Estimates, from a fitted model

Columns: ML-estimated volume per atom [Å³]; ML-estimated formation enthalpy [eV/atom]; ML-estimated thermal conductivity [W/m·K]; ML-estimated Youngs modulus [GPa]; ML-estimated bulk modulus [GPa]
BiLa3SO9: 14.5, -2.82, 1.4, 106, 107
B4H6Se4Tc: 14.5, -0.21, 2.5, 25.8, 17.0
Cu2Ge2Pb7S4O26: 13.9, -1.51, 1.6, 68, 57
HfTiCuO5: 11.1, -2.84, 2.6, 182, 144
NiIn5Yb: 22, -0.37, 44, 85, 69
H4SnC4SYb4 (Iba2, orthorhombic): 13.9, -0.65, 2.6, 80, 63
FeCsBAs3O11: 14.3, -1.77, 3.0, 80, 56
MgCe2Se2O2: 20, -2.89, 2.4, 99, 74
V2MnSrK2O8: 14.7, -2.58, 1.6, 73, 62
K2LiBP2: 25, -0.55, 2.2, 28.4, 20.8
CsPt2P2: 24, -0.63, 10, 57, 44.1
CdPt2: 16.2, -0.27, 36, 161, 189
Cu7Se6Br2O18: 14.5, -0.84, 2.1, 59, 39.8
Eu3Sm4S9: 25, -2.39, 1.7, 85, 65
Mo2NdKO8: 14.9, -2.55, 2.6, 71, 65
TiCuS2O7: 12.4, -1.78, 2.2, 75, 43.7
Al0.2Sc1.8MnS4: 21, -1.79, 3.7, 75, 83
CdHoCsS3: 28, -1.68, 1.1, 45.0, 30.2
Pd2Pt: 14.8, -0.02, 68, 158, 227
H4C6SF2O2: 11.0, -0.49, 1.7, 16.2, 12.5
Ni5Fe: 11.1, -0.08, 110, 220, 184
Pd4Li3F19: 11.8, -1.79, 2.4, 51, 28.2
Cu6MgAs2: 14.0, -0.16, 17, 86, 98
NaAs3H2S9: 22, -0.27, 1.3, 22.9, 15.5
Cd12CeK3P10: 24, -0.42, 1.7, 58, 51
PrIO5: 14.1, -1.64, 2.1, 108, 89
VCd2FO4 (C2/c, monoclinic): 13.5, -2.05, 2.2, 82, 89
Nb2KCl3O13: 15.6, -1.01, 1.4, 36.4, 21.1
MgPbB2O6: 10.0, -2.29, 8, 186, 135
WNiLaNaO6: 11.9, -2.50, 2.3, 165, 136
Al5Dy3O12: 10.8, -3.66, 9, 275, 189
Al2Ag3As3O12: 11.7, -1.73, 2.1, 123, 112